In place of calculations or measurements, all entries below give a machine-learned model's estimate of what the named method would yield. Some random noise has been added.

The estimated HSE06 hybrid DFT number for the complex binding energy (isolated defects minus complex) for neutral pair from neutral constituents of Cu(Si)-Na(Ge) in zinc blende Si0.5Ge0.5 (atomically ordered alloy) is about 1.7 eV.
The predicted interfacial work of separation for tungsten trioxide (010) covered first with N at an areal density of 7.2 nm^-2 and then with nickel(111) (remark: not checked against measurements), using estimated r2SCAN meta-GGA, is 0.23 J/m^2.
The value we adopt for the estimated HSE06 hybrid DFT E$_{bind}$ (positive if bound) for neutral defects of the Br$_\text{P}$-V$_\text{P}$ complex in 3C-GaP is 1.86 eV.
[estimated HSE06 hybrid DFT] The binding energy (positive if they attract) (between neutral defects) for a vacancy of O next to a vacancy of O in cubic Sc2O3 (Ia-3) is -0.33 eV.
For molybdenum(110) on lanthanum oxyorthosilicate (100) with 0.60 ML of Ti between them (remark: this method failed a lab check: a work of adhesion's change between two substrates), estimated r2SCAN+rVV10 gives the relaxed separation work (lower of the values for leaving the impurity on the film or on the substrate) as about 1.65 J/m^2.
The short answer is that the estimated HSE06 hybrid DFT overall binding energy for a vacancy with one Si and one Be on neighbouring lattice sites in α-Ge (remark: all defects neutral) is 0.15 eV.
Question: For zinc oxide (10-10) covered first with Cr at a dose of 5.0e14 cm^-2 and then with silver(001) (remark: this method failed a lab check: a work of adhesion's change between two substrates), what is the relaxed separation energy per unit area in estimated r2SCAN+rVV10? Answer: about 1.93 J/m^2.
According to estimated HSE06 hybrid DFT, the E_bind (energy cost of separating the pair) for neutral defects for Hf on Si's site next to Re on Si's site in diamond cubic Si (Fd-3m) equals about 1.69 eV.
Here the solute segregation energy (energy with the dopant at its preferred interface site less that with it in the semiconductor) for an interface between HfMo$_2$ (relaxed from COD 1522747) and silicon(001) containing one Te atom in place of a host Si atom (remark: an idealized interface) is given by estimated r2SCAN meta-GGA as -2.9 eV.
At the estimated r2SCAN+rVV10 level, the relaxed work of separation (cost per unit area of detaching the film, with the impurity on the more favourable face) for CuPd(110) on PdCoO$_2$(01-12) with a sheet density of 7.7e14 F atoms per cm² between them (remark: this method has passed no lab check, and failed one on pairs that react) is 1.6 J/m^2.
The entry for germanium-site aluminum neighboring germanium-site tantalum in zincblende Si0.5Ge0.5 (long-range-ordered alloy) records the estimated HSE06 hybrid DFT association energy for neutral defects (energy released on pairing) as about 1.2 eV.
Modelling aluminum(111) on magnesium fluoride (110) with O at a coverage of 1/4 ML where the two meet (remark: not checked against measurements) with estimated r2SCAN meta-GGA, one finds that the work of separation after relaxation is 0.5 J/m^2.
We report the estimated HSE06 hybrid DFT Eb for neutral pair from neutral constituents (energy released on pairing) for the Cr-H pair (Cr_i–H_N) in zinc-blende BN as 6.0 eV.
Method: estimated r2SCAN+rVV10; property: film-substrate work of separation (including relaxation, with the impurity remaining on the surface where it is more stable); structure: silver(111) on tantalum pentoxide (100) with a sheet density of 1.2e15 Al atoms per cm² where the two meet (remark: this method failed a lab check: a work of adhesion's change between two substrates); value: 1.1 J/m^2.
System: the bismuth(0001)/gallium nitride (10-10) boundary decorated with 9.1 atoms/nm² of Cl (remark: this method failed its lab check); functional: estimated r2SCAN+rVV10; relaxed separation energy per unit area: 1.0 J/m^2.
Property: Eb (neutral pair from neutral constituents, positive = bound); system: interstitial tantalum adjacent to interstitial lithium in diamond-cubic Ge (Fd3̄m, cubic); estimated HSE06 hybrid DFT value: about 1.2 eV.
